C8H20N2O4 in P-1, #2 by ML-r2SCAN+rVV10 => hole effective mass 10 m_e
amorphous boron silicon oxynitride (B0.52Si0.48O0.907N0.556) by ML-r2SCAN (remark: a learned potential made the glass) => static relative permittivity εr 4.6